# Output of a DFT surrogate for materials that may not exist (not first-principles results)

ML-r²SCAN predicts that BiO2SSc (P4mm, #99) has a highest infrared-active longitudinal optical mode frequency of 613 cm-1. ML-r2SCAN+rVV10 predicts that NbSc6Te2 (Cm, #8) has a K/G of 1.80.